# ML estimates for known or invented materials (not first-principles results)

Task: estimate the ML-DFT-r2SCAN result for Hf₆Ga₆PtO₂₃ (P-1).
Answer: shear modulus of elasticity 92 GPa

Q: What does ML-DFT-r2SCAN give for Ca2IrH5 (I4mm)?
A: The formation energy from the elements is -0.68 eV/atom.